Surrogate-model predictions

Q: What does estimated HSE06 give for C on O's site next to Sc on In's site in bixbyite In2O3 (remark: shallow levels aren't counted)?
A: The ε(+4/+2) above the valence band maximum is 2.21 eV.

Task: estimate the surrogate HSE06 result for the nearest-neighbour configuration of the Zr_Ga substitutional defect and substitutional O on the As site in zinc-blende GaAs (remark: shallow levels aren't counted).
Answer: transition level above valence band (+2/0) 0.44 eV

Q: What does ML-predicted HSE06 give for a Ge_Zr substitution paired with P replacing a Zr atom in monoclinic ZrO2 (remark: shallow levels aren't counted)?
A: The transition level above valence band (-3/-5) is 5.19 eV.

Task: estimate the ML-predicted HSE06 result for one N atom in an interstitial position directly beside the Be interstitial in diamond cubic Si [Fd-3m] (remark: shallow levels aren't counted).
Answer: ε(+1/-1) referenced to the valence band edge 1.03 eV

Task: estimate the estimated HSE06 result for a nearest-neighbor pair of Sn replacing a Zr atom and Al at a Si site in zircon (ZrSiO4) (remark: shallow levels aren't counted).
Answer: transition level above valence band (+1/0) 0.22 eV

Q: What does surrogate HSE06 give for the first-neighbour pair formed by W substituting for Hf and a single C atom replacing Hf in polar orthorhombic HfO2 [Pca21] (remark: shallow levels aren't counted)?
A: The +4/+3 ionization level above the VBM is 0.36 eV.

Task: estimate the ML-HSE06 result for Zr on Ga's site next to interstitial Mn in wurtzite GaN [P63mc] (remark: shallow levels aren't counted).
Answer: +2/+1 charge-state transition energy above the VBM 1.78 eV

Q: What does ML-predicted HSE06 give for a Cr_i interstitial beside germanium in place of one calcium atom in fluorite CaF2 (remark: shallow levels aren't counted)?
A: The transition level above valence band (-2/-3) is 9.18 eV.

Q: What does estimated HSE06 give for a nearest-neighbor pair of a S atom occupying a Mo site and Ga on the Mo site in molybdenite (MoS2) [P63/mmc] (remark: shallow levels aren't counted)?
A: The -1/-2 thermodynamic level (from VBM) is 0.47 eV.

Task: estimate the estimated HSE06 result for a K_Hf substitution next to tungsten in place of one zirconium atom in HfZrO4 [Pc] (an ordered alloy) (remark: shallow levels aren't counted).
Answer: transition level above valence band (-3/-4) 5.21 eV

Task: estimate the surrogate HSE06 result for the Na_Sc-Te_O pair in cubic Sc2O3 [Ia-3] (remark: shallow levels aren't counted).
Answer: ε(+2/0) referenced to the valence band edge 1.84 eV

Q: What does ML-predicted HSE06 give for silicon at a carbon site next to interstitial cobalt in diamond (remark: shallow levels aren't counted)?
A: The transition level above valence band (0/-1) is 4.42 eV.

Q: What does estimated HSE06 give for the Sc_C-Cl_i pair in 4H-SiC (remark: shallow levels aren't counted)?
A: The ε(+2/+1) − E_V is 0.9 eV.

Q: What does ML-HSE06 give for the nearest-neighbour pair of Mo on the La sublattice and Ca on the La sublattice in hexagonal La2O3 [P-3m1] (remark: shallow levels aren't counted)?
A: The ε(-1/-2) above the valence band maximum is 4.45 eV.

Task: estimate the ML-predicted HSE06 result for a complex of a Mo_B substitution and oxygen at a nitrogen site in h-BN (remark: shallow levels aren't counted).
Answer: energy of the +3/+2 transition above the valence band top 0.04 eV

Task: estimate the surrogate HSE06 result for a N atom at an interstitial site paired with interstitial O in zinc-blende GaSb (remark: shallow levels aren't counted).
Answer: transition level above valence band (+1/-1) 0.26 eV

Task: estimate the surrogate HSE06 result for the As_Zn-Na_i complex in wurtzite ZnO (remark: shallow levels aren't counted).
Answer: +2/+1 charge-state transition energy above the VBM 2.39 eV

Task: estimate the ML-predicted HSE06 result for the nearest-neighbour configuration of a vacancy left by a missing Ga atom and a vacancy left by a missing Ga atom in β-Ga2O3 (remark: shallow levels aren't counted).
Answer: ε(+2/0) referenced to the valence band edge 1.26 eV

Q: What does surrogate HSE06 give for a nearest-neighbor pair of Ti substituting for Ce and a La atom occupying a Ce site in fluorite CeO2 (remark: shallow levels aren't counted)?
A: The E(0/-1) − E_VBM is 0.91 eV.

Q: What does estimated HSE06 give for one C atom in an interstitial position adjacent to a vacant N site in wurtzite AlN (remark: shallow levels aren't counted)?
A: The ε(0/-1) − E_V is 3.31 eV.

Q: What does estimated HSE06 give for Ca on La's site next to Cd on La's site in rhombohedral LaAlO3 [R-3c] (remark: shallow levels aren't counted)?
A: The transition level for +1/0 relative to the VBM is 0.34 eV.

Task: estimate the surrogate HSE06 result for a Mn interstitial beside a F atom occupying an O site in anatase TiO2 (remark: shallow levels aren't counted).
Answer: transition level above valence band (+7/+6) 0.74 eV

Q: What does ML-predicted HSE06 give for a complex of Ca substituting for Si and a Fe_i interstitial in β-Si3N4 [P63/m] (remark: shallow levels aren't counted)?
A: The transition level above valence band (-1/-2) is 4.52 eV.

Q: What does ML-predicted HSE06 give for Bi on the Ge site paired with Sb in place of one Si atom in zinc-blende SiGe (an ordered alloy) (remark: shallow levels aren't counted)?
A: The transition level for +1/0 relative to the VBM is 0.84 eV.

Q: What does surrogate HSE06 give for Te in place of one O atom next to Ti on the Y site in cubic Y2O3 [Ia-3] (remark: shallow levels aren't counted)?
A: The +1/0 level relative to the VBM is 3.85 eV.

Task: estimate the ML-predicted HSE06 result for a Mn_i interstitial beside a F_P substitution in zinc-blende GaP [F-43m] (remark: shallow levels aren't counted).
Answer: ε(+2/+1) referenced to the valence band edge 0.47 eV

Task: estimate the ML-estimated HSE06 result for substitutional Li on the Al site adjacent to O at an interstitial site in α-Al2O3 [R-3c] (remark: shallow levels aren't counted).
Answer: ε(-2/-4) referenced to the valence band edge 5.02 eV

Q: What does ML-HSE06 give for Mo at a site normally held by Be immediately neighbouring Ti on the Be sublattice in wurtzite BeO [P63mc] (remark: shallow levels aren't counted)?
A: The +1/0 charge-state transition energy above the VBM is 5.36 eV.

Task: estimate the estimated HSE06 result for the 1NN complex of the W-on-Cu substitution with Fe on the Cu sublattice in cuprite (Cu2O) (remark: shallow levels aren't counted).
Answer: location of ε(+1/0) above the valence band edge 1.3 eV

Task: estimate the ML-HSE06 result for the As_Cd-C_Te pair in zinc-blende CdTe (remark: shallow levels aren't counted).
Answer: (+1/-1) level measured from the valence band maximum 0.37 eV

Q: What does estimated HSE06 give for the first-neighbour pair formed by one Al atom in place of a host Ge atom and Cl at a site normally held by Ge in germanium (remark: shallow levels aren't counted)?
A: The transition level above valence band (+1/0) is 0.42 eV.

Task: estimate the ML-predicted HSE06 result for a complex of magnesium at an indium site and sulfur at an oxygen site in InGaZnO4 [P2/m] (an ordered alloy) (remark: shallow levels aren't counted).
Answer: position of the +4/+3 level above the VBM 0.14 eV